A fitted model's guesses for possibly hypothetical materials:

According to ML-r²SCAN with spin–orbit coupling, monoclinic AlTa3O9 (space group Pc) has a valence spin splitting coefficient α of 0.075 eV Å. According to ML-r2SCAN, rhombohedral Mg3Lu4O9 (space group R3) has a largest shear d of 6 pC/N. According to ML-r2SCAN, monoclinic ZrTa6Ti2V3Si4 (space group C2/m) has an elastic constant (C13) of 125 GPa. According to ML-r2SCAN, YBiSb (space group P63/mmc) has a permittivity at 633 nm (ε2) of 19. At the ML-r2SCAN level, trigonal Zr2In2Ga2Se7 (space group P3m1) shows a daylight through a 10 nm film of 49 %. At the ML-r²SCAN+rVV10 level, rhombohedral In2GaAlN4 (space group R3m) shows a volume of 13 Å³ per atom. According to ML-DD-r²SCANH with spin-orbit coupling, cubic RhPaSe (space group P213) has an excess of the least direct gap over the band gap by DD-r2SCANH of 0.08 eV. According to ML-r2SCAN, rhombohedral Pd3S2 (space group R32) has a lowest plasma frequency of 3.1 eV. At the ML-r2SCAN level, triclinic C20H12Cd3N14S6 (space group P-1) shows a bulk over shear modulus of 2.2. At the ML-r2SCAN level, orthorhombic Ca3Ag3In (space group Cmcm) shows a colour CIELAB (L*) of 88. According to ML-r²SCAN+U, rhombohedral LuSc6O12 (space group R-3) has a hole density of states mass of 5 m_e. At the ML-r²SCAN with HSE06's shift level, amorphous Y25Mg12.1Ba7.6O51.4N3.9 (remark: a learned potential made the glass; this method failed a lab check) shows a refractive index at 633 nm of 1.98. According to ML-r2SCAN, tetragonal Ac2HfMg2Ta2Al4Zn8 (space group P4/nmm) has a least unscreened plasma energy over polarisations of 1.7 eV. According to ML-r2SCAN, HfVFePd3Pt6 (space group P-6) has a density of 16 g/cm³. At the ML-r2SCAN level, triclinic Ba3Tb2Nb2Pb3O17 (space group P-1) shows a highest polar longitudinal frequency of 757 cm-1. At the ML-r2SCAN level, orthorhombic Ni2Pd5Al (space group Pbam) shows a reflectance (550 nm) of 64 %. At the ML-r2SCAN level, K8Zn16Si3Pt21 (space group P-1) shows a cohesive energy of 3.9 eV/atom. At the ML-r2SCAN level, orthorhombic Pb2MgPaS5 (space group Cmc21) shows a r2SCAN gap without the coupling of 0.6 eV. According to ML-r²SCAN+rVV10, monoclinic Rb4Te2IBrF10 (space group P21/m) has a vibrational free energy (200 K) of 4 meV/atom. According to ML-r²SCAN+rVV10 shifted to the HSE06 gap, triclinic CuTeCl2 (space group P-1) has a predicted onset above band gap of 0.13 eV. At the ML-r2SCAN level, Ca2Rh (space group Fm-3m) shows an interband ε2 (1.5 eV) of 19. At the ML-r2SCAN level, monoclinic Y6Mg10AlAg11 (space group P21/c) shows a colour CIELAB (L*) of 84. At the ML-r²SCAN+rVV10 level, tetragonal Sr5SnBi30As4 (space group I-4) shows a states at the Fermi level of 0.32 per eV per atom. At the ML-r²SCAN+rVV10 shifted to the HSE06 gap level, monoclinic CsHg3Br7 (space group C2/m) shows a birefringence at 589 nm of 0.3.